These calculated values have been blurred a little, so none is exact

Calculations on the complex formed by an interstitial Cr atom and Ga at a substitutional site in diamond cubic silicon (space group Fd-3m) with approximate hybrid DFT (HSE06) yield a binding energy for n-type limit, EF = Ec (positive = bound) of 0.48 eV.

Calculations on the complex formed by a S-for-O substitution and a N-for-O substitution in zincite (zinc oxide) with approximate hybrid DFT (HSE06) (remark: N_O–S_O can rearrange into a lower defect; the host may rearrange around N_O(+3)) yield a binding energy for N_O^{3+} + S_O^{0} -> (N_O–S_O)^{3+} (positive = bound) of 1.2 eV.

With approximate hybrid DFT (HSE06), we obtain for the complex formed by a Ge-for-Al substitution and a C-for-Al substitution in sapphire (alumina) a binding energy for C_Al^{+} + Ge_Al^{+} -> (C_Al–Ge_Al)^{2+} (positive = bound) of 0.57 eV.

With approximate hybrid DFT (HSE06), we obtain for N on O's site next to Zr on La's site in hexagonal La2O3 (space group P-3m1) (remark: the host may rearrange around N_O–Zr_La(+6); N_O–Zr_La(+6) may not be converged; the host may rearrange around N_O(+5); N_O(+5) may not be converged) a binding energy for N_O^{5+} + Zr_La^{+} -> (N_O–Zr_La)^{6+} (positive = bound) of 0.44 eV.

With approximate hybrid DFT (HSE06), we obtain for the complex formed by a N-for-O substitution and a N-for-O substitution in cubic yttrium oxide (space group Ia-3) (remark: N_O–N_O(+4) may not be converged; the host may rearrange around N_O–N_O(+4)) a binding energy for N_O^{2+} + N_O^{2+} -> (N_O–N_O)^{4+} (positive = bound) of 3.1 eV.

Calculations on interstitial Mg (Mg_i) diffusion in zinc-blende aluminum arsenide (q = +2) with approximate DFT (r2SCAN) yield an E_mig for 3D diffusion of 1.17 eV.

Calculations on interstitial Ti (Ti_i) diffusion in rutile germanium dioxide (q = +4) with approximate hybrid DFT (HSE06) (remark: In r2SCAN a form with the displaced host atom further from the guest, or the host further rearranged, lies up to 0.3 eV below the lowest compact form) yield a [0 0 1] migration barrier of 0.8 eV.

With approximate hybrid DFT (HSE06), we obtain for the complex formed by a Si-for-B substitution and a Si-for-B substitution in cubic boron arsenide (space group F-43m) a (0/+) level relative to the valence band maximum of 2.19 eV.

With approximate hybrid DFT (HSE06), we obtain for the complex formed by an O self-interstitial and a Ge-for-Si substitution in quartz (silica) (space group P3_221) a binding energy for Ge_Si^{0} + O_i^{-} -> (Ge_Si–O_i)^{-} (positive = bound) of 0.26 eV.

With approximate hybrid DFT (HSE06), we obtain for the complex formed by an interstitial H atom and a W-for-Hf substitution in baddeleyite-type hafnium oxide a (2+/3+) level relative to the valence band maximum of 2.4 eV.

With approximate DFT (r2SCAN), we obtain for Ta-vacancy-assisted migration of Ta-site Cu in WC-type tantalum nitride (remark: 2 of the search's elastic bands or relaxations gave no result, which could hide a lower path) a migration energy in the (0 0 1) plane of 2.91 eV.

Calculations on interstitial N next to interstitial N in wurtzite GaN (space group P63mc) with approximate hybrid DFT (HSE06) yield a (0/+) level relative to the valence band maximum of 2.69 eV.